Surrogate-model predictions

| formula | theory | remark | result |
|---|---|---|---|
| BaCO3(001) on CaO2H2(0001) | surrogate r2SCAN+rVV10 | - | work of separation (WoS) 0.6 J/m^2 |
| Sr(10-11) on RuAl(110) | surrogate r2SCAN+rVV10 | - | work of separation (WoS) 2.2 J/m^2 |
| Li(100) on V3S(110) | surrogate r2SCAN+rVV10 | - | work of separation (WoS) 1.6 J/m^2 |
| HoAs(100) on ZrRh3(111) | surrogate r2SCAN+rVV10 | - | work of separation (WoS) 2.6 J/m^2 |
| Ta(110) on Na2S(110) | surrogate r2SCAN+rVV10 | this method failed a lab check: work of separation | work of separation (WoS) 1.3 J/m^2 |
| I4/mmm TaNi2(110) on Fm-3m HfB12(111) | surrogate r2SCAN+rVV10 | - | work of separation (WoS) 5.6 J/m^2 |
| TaS2(0001) on ZrN(100) | surrogate r2SCAN+rVV10 | - | work of separation (WoS) 2 J/m^2 |
| Ca3SiO(001) on SnO2(100) | surrogate r2SCAN+rVV10 | - | work of separation (WoS) 1.9 J/m^2 |
| Pnma TiB(001) on Fm-3m Au(111) | surrogate r2SCAN+rVV10 | - | work of separation (WoS) 3.4 J/m^2 |
| AlB2-type YSi2(10-10) on AgInO2(01-12) | surrogate r2SCAN+rVV10 | this method failed a lab check: work of separation | work of separation (WoS) 1.6 J/m^2 |
| HfRu(111) on WN(0001) | surrogate r2SCAN+rVV10 | - | work of separation (WoS) 5.9 J/m^2 |
| Co-terminated CoSi(111) covered by Ga(010) | surrogate r2SCAN+rVV10 | this method has passed no lab check, and failed one on pairs that react | interfacial cleavage energy 2.5 J/m^2 |
| TaIr3(100) on K3OI(100) | surrogate r2SCAN+rVV10 | this method failed a lab check: work of separation | work of separation (WoS) 2.6 J/m^2 |
| CeO2(110) on BaMoO4(001) | surrogate r2SCAN+rVV10 | - | work of separation (WoS) 0.8 J/m^2 |
| Ag(001) on Ti2N(110) (anti-rutile structure) | surrogate r2SCAN+rVV10 | this method has passed no lab check, and failed one on pairs that react | interfacial cleavage energy 2.6 J/m^2 |
| PtSn(10-10) on HgCdO2(100) | surrogate r2SCAN+rVV10 | this method failed a lab check: work of separation | work of separation (WoS) 0.9 J/m^2 |
| InBO3(10-14) on PtS(112) | surrogate r2SCAN+rVV10 | - | work of separation (WoS) 1.6 J/m^2 |
| PtGe2(101) on KCl(110) | surrogate r2SCAN+rVV10 | this method failed a lab check: work of separation | work of separation (WoS) 0.4 J/m^2 |
| CuAl2(211) on Al(111) | surrogate r2SCAN+rVV10 | - | work of separation (WoS) 2.2 J/m^2 |
| LaSn3(110) on AlInAs2(100) [zincblende (110)] | surrogate r2SCAN+rVV10 | this method failed a lab check: work of separation | work of separation (WoS) 1 J/m^2 |
| Sr2Nb5O9(001) on SrAs(10-10) | surrogate r2SCAN+rVV10 | this method failed a lab check: work of separation | work of separation (WoS) 1.3 J/m^2 |
| Ta2Ni(211) on Li2Se(110) | surrogate r2SCAN+rVV10 | this method failed a lab check: work of separation | work of separation (WoS) 1.4 J/m^2 |
| Cmc21 WP2(021) on P63/mmc Mg(10-11) | surrogate r2SCAN+rVV10 | - | work of separation (WoS) 2 J/m^2 |
| PdAs2(100) on ZnSnAs2(100) | surrogate r2SCAN+rVV10 | this method failed a lab check: work of separation | work of separation (WoS) 1.2 J/m^2 |